Surrogate-model predictions

estimated HSE06 hybrid DFT gives a nearest-neighbor F_{O}–Cuᵢ pair in monoclinic HfO₂ in P2₁/c a binding energy (positive if they attract) (F_O(+1) + Cu_i(+1) → F_O–Cu_i(+2)) of -0.09 eV.